Sr2CoGa4Ge2 (space group I4/mmm, #139) by ML-DFT-r2SCAN → highest plasma frequency 3.30 eV
La4CuTe3 (space group Cmmm) by ML-r2SCAN+rVV10 → reflectance (450 nm) 24.7 %